# Surrogate-model predictions for materials that may not exist (not calculations)

crystal	symmetry	theory	bulk modulus [GPa]
BaNi2Al5	Immm	ML-DFT-r2SCAN	73
Al6NiBi	Pm-3, no. 200	ML-DFT-r2SCAN	82
Be4Sb2S7	P-1, no. 2	ML-r2SCAN+rVV10	40.4
InAgSn	Ama2, no. 40	ML-DFT-r2SCAN	59
SrMg3AlB8Rh2	P4mm, no. 99	ML-DFT-r2SCAN	136
WAl	P4/nmm, no. 129	ML-DFT-PBEsol	194
Zr8Mn7Zn8Ge	F222, no. 22	ML-DFT-r2SCAN	98
ordered Zn0.375Cd0.625	I4/mcm, no. 140	ML-DFT-r2SCAN	63